We used a machine-learned model to estimate what the named method would give for every value below; these are not calculations or measurements. Some random noise has been added.

Estimated interfacial segregation energy (energy at the preferred interface site, taking the semiconductor interior as zero) for interstitial Au at the buried interface of amorphous Hf0.6Mg0.4O1.6-covered Si(001) (remark: an idealized interface; a learned potential made the glass) (estimated r2SCAN): about -1.7 eV.
The estimated r2SCAN result for the dopant segregation energy (positive if the dopant prefers the semiconductor interior to every interface site) of the Fe_i defect at the Ge(110) face beneath a layer of YPt3 (relaxed from COD 1537937) (remark: an idealized interface) is -2.2 eV.
The predicted segregation energy (energy change on moving the dopant from inside the semiconductor to its most stable interface site) for a single As atom replacing Si at the interface of Pd2Ge on SiGe(001) (remark: an idealized interface), using estimated r2SCAN, is -0.89 eV.
Estimated interface segregation energy for the YTe/Si(111) heterointerface hosting an interstitial Zr atom (remark: an idealized interface) (estimated r2SCAN): -1.2 eV.
According to estimated r2SCAN, the dopant segregation energy (positive if the dopant prefers the semiconductor interior to every interface site) for an interstitial Sc atom at the interface of SiGe(110) with an overlayer of Zr2Si (remark: an idealized interface) equals about -2.4 eV.
We report the estimated r2SCAN solute segregation energy (energy with the dopant at its preferred interface site less that with it in the semiconductor) for a substitutional Ga atom at the interface of Si(111) with an overlayer of NbGe2 (remark: an idealized interface) as -1.1 eV.
Evaluating the segregation energy (dopant energy at the best interface site minus that inside the semiconductor) for substitutional C on the Si site at the interface of Si(111) with an overlayer of TiPt3 (remark: an idealized interface) with estimated r2SCAN gives -0.2 eV.
In the case of Bi on a host lattice site in the interfacial region of Ca/Si(111) (remark: an idealized interface), the energy of segregation (dopant at the optimal interface site minus dopant in the semiconductor) from estimated r2SCAN is -1.45 eV.
For the segregation energy (energy change on moving the dopant from inside the semiconductor to its most stable interface site) for Ta at an interstitial site at the buried interface of Ni3Sb-covered Si(001) (remark: an idealized interface), the estimated r2SCAN value is -2.36 eV.
For Ga at a site normally held by Si located at the Si(110)/LaGe (relaxed from COD 7222537) boundary (remark: an idealized interface), the estimated r2SCAN interface segregation energy (lowest-energy interface site minus semiconductor bulk site) is -1.0 eV.
Here the best-site segregation energy for Cl at an interstitial site at the junction of HfGe (FeB type) and Si(110) (remark: an idealized interface) is given by estimated r2SCAN as -1.4 eV.
Note that the estimated r2SCAN interfacial segregation energy for Zn at an interstitial site placed at the Y5Ge3-on-Ge(111) interface (remark: an idealized interface) is -3.0 eV.
The predicted segregation energy (minimum dopant energy over interface sites minus its energy within the semiconductor) for an extra N atom between lattice sites at the interface that Si(001) forms with amorphous Ta0.7Ga0.3O2.2 (remark: an idealized interface; a learned potential made the glass), using estimated r2SCAN, is about -1.2 eV.
Our estimated r2SCAN estimate of the energy of segregation (dopant at the optimal interface site minus dopant in the semiconductor) for one Ti atom in an interstitial position at the Si(001) face beneath a layer of amorphous La0.8Si0.2O1.6 (remark: an idealized interface; a learned potential made the glass) is 0.45 eV.
With estimated r2SCAN, the segregation energy (final minus initial energy as the dopant leaves the semiconductor interior for the best interface site) for a single Ag interstitial at the buried interface of amorphous Zr0.9Al0.1O1.95-covered Si(001) (remark: an idealized interface; a learned potential made the glass) is -1.0 eV.
